Values estimated by a neural network for known or invented materials:

When TiHfTe₃ (space group P2₁/m, no. 11) is calculated with ML-r²SCAN+D4, the elastic shear modulus is 30.7 GPa.
We ran ML-DFT-r2SCAN on Ca₃Te₂Sb₂ (space group Cmmm, no. 65) and found that its incompressibility is 38.3 GPa.
We ran ML-r²SCAN+rVV10 on In₂CaSr₂P₄ (space group C2/m, no. 12) and found that its elastic shear modulus is 27.5 GPa.
We ran ML-DFT-r2SCAN on Ga₂CoTa₆ (space group P6̄2m, no. 189) and found that its incompressibility is 206 GPa.
We ran ML-r²SCAN+rVV10 on Hg4TeSeS3Br4O3 (space group Cc) and found that its incompressibility is 21.3 GPa.
We ran ML-r²SCAN+rVV10 on a-Si₀.₂₃C₀.₃₆N₀.₁₂H₀.₂₉ (mass density 2.449 g cm⁻³) (remark: a learned potential made the glass) and found that its formation energy per atom (E_form) is -0.08 eV per atom.
When the CaGeO₃–NaSbO₃ heterointerface (substrate: LSAT(001)) is calculated with an ML model of a dielectric-dependent hybrid + SOC (remark: this method failed a lab check), the conduction band lineup (NaSbO₃ measured from CaGeO₃) is -1.13 eV.
When AlAs0.875P0.125/In0.625Ga0.375As0.875Sb0.125 on Al0.5Ga0.5As(001) is calculated with ML-HSE06 + SOC (remark: this method failed a lab check), the conduction band lineup (In₀.₆₂₅Ga₀.₃₇₅As₀.₈₇₅Sb₀.₁₂₅ measured from AlAs₀.₈₇₅P₀.₁₂₅) is -0.53 eV.
When SnBaS₂ (space group Pmn2₁, no. 31) is calculated with ML-r²SCAN+rVV10, the ΔEf is -1.47 eV per atom.
We ran ML-DFT-r2SCAN on CoNaSeTe (space group R3m, no. 160) and found that its hole mass is 1.49 mₑ.
When a-Te₄₁Ge₃₃Se₂₆ is calculated with ML-r²SCAN with HSE06's shift (remark: a learned potential made the glass; this method failed a lab check), the estimated optical band gap (Tauc) is 0.75 eV.
We ran ML-RPBE on the (0001) face of NbHf₃Sc₃N₈ (space group R3̄m, no. 166) and found that its ΔE_CO* (RPBE) is -1.01 eV.
When amorphous Mg34.8Si13.5O31.5N20.2 is calculated with ML-DFT-r2SCAN (remark: a learned potential made the glass), the formation energy per atom (ΔEf) is -2.11 eV per atom.
We ran ML-DFT-HSE06 on a-SiO₂-La₂O₃-Al₂O₃ (molar ratio 75.8:20.5:3.7) (remark: a learned potential made the glass) and found that its estimated energy gap including band tails is 5.79 eV.
We ran ML-r²SCAN+rVV10 on the (11-20) surface of SrO (space group P63/mmc) (from the bulk band edges) and found that its ionization energy is 3.51 eV.
We ran ML-DFT-HSE06 on amorphous Si68Sr24Al8 oxynitride with 33% N (remark: a learned potential made the glass) and found that its estimated energy gap including band tails is 4.32 eV.